cubic MoFeSi (F-43m) by ML-DFT-r2SCAN (remark: without LO-TO splitting) -> highest zone-center phonon frequency 369 cm-1
NaZr2S3 (P-3m1), (10-12) surface by ML-r2SCAN+rVV10 -> surface energy 0.7 J/m2
Mg2Ni5Sn (P4/mmm), (001) surface by an ML model of the study of adsorption in HSE06+D4 (starting from r2SCAN's structures) -> adsorption energy of S by HSE06+D4 -2.7 eV
amorphous Si65W35 oxide by ML-DFT-r2SCAN (remark: a learned potential made the glass) -> static dielectric constant 5.6
K0.5Ag0.5SbO3/K0.5Ag0.5Ta0.25Nb0.75O3 heterojunction, coherently strained to (001)-oriented K0.5Ag0.5Ta0.25Nb0.75O3 by an ML model of a dielectric-dependent hybrid+SOC (remark: this method failed a lab check) -> hole barrier from the first layer into the second 0.1 eV
trigonal MgCdS2 (P3m1), Cd-site Sn by ML-r2SCAN+rVV10 with HSE06 band edges (remark: further charges may be stable) -> transition level above valence band (0/-1) 3.0 eV
Mn2Ni4GaAl (P4/mmm), (102) surface by ML-DFT-r2SCAN -> work function 4.5 eV
Mg6Ni3Zn2InSb3Te6 (P3m1) by ML-DFT-r2SCAN -> predicted band gap 0.0 eV
SrSn3I8 (R-3m) by ML-r2SCAN+rVV10 (remark: without LO-TO splitting) -> highest zone-center phonon frequency 144 cm-1
In0.4375Al0.4375Ga0.125Sb/GaAs0.25Sb0.75 heterojunction, coherently strained to (001)-oriented InAs0.25P0.75 by ML-HSE06+SOC (remark: this method failed a lab check) -> hole barrier from the first layer into the second 0.2 eV
BaSrRu2O8 (I41/a) by ML-DFT-r2SCAN -> mean electron effective mass 9 m_e
I4/mmm Bi2O2Se(101) on P-3m1 ZrSe2(0001) by ML-r2SCAN+rVV10 (remark: this method failed a lab check) -> work of separation 0.3 J/m²
a-Zn–Si–As–Te (22 at.% Zn, 41 at.% Si, 8 at.% As and 29 at.% Te) by ML-r2SCAN+rVV10 (remark: a learned potential made the glass) -> Young's modulus 52 GPa
trigonal Zr4VGe3 (P-31m), (10-10) face by ML-DFT-r2SCAN -> surface energy 1.9 J/m2
Zn0.5Cd0.5Se/In0.8125Ga0.1875As0.5P0.5 on In0.375Ga0.625As(001) by ML-HSE06+SOC (remark: this method failed a lab check) -> hole barrier from the first layer into the second -0.6 eV
rhombohedral As6Mg7P7H36 (R3) by ML-DFT-r2SCAN -> electronic permittivity by r2SCAN 3.2